Machine-learning estimates, not calculations

cubic TiW(110) [bcc (110)] on cubic FeNi₃(100) was studied in estimated r²SCAN+rVV10, where its work of separation (WoS) equals 5.92 J/m^2. Within estimated r²SCAN+rVV10, cubic Ca(110) on cubic LaRu₂(110) is found to have a work of separation (WoS) of 2.19 J/m^2. Within estimated r²SCAN+rVV10, MgCu2-type HfMo₂(111) on MgAgAs-type HoAuSn(110) (remark: this method failed a lab check: work of separation) is found to have a work of separation (WoS) of 3.37 J/m^2. delafossite PtCoO₂(0001) on orthorhombic ZrSi(001) was studied in estimated r²SCAN+rVV10, where its work of separation (WoS) equals 5.83 J/m^2.